Properties predicted by machine learning for possibly hypothetical materials:

Within ML-r²SCAN+rVV10, tetragonal TiGeSe (201) (P4/nmm, No. 129) is found to have a surface formation energy of 0.9 J/m².
Within ML-r²SCAN+rVV10, monoclinic BiSbAs2 (001) (Pm, No. 6) is found to have a surface formation energy of 0.4 J/m².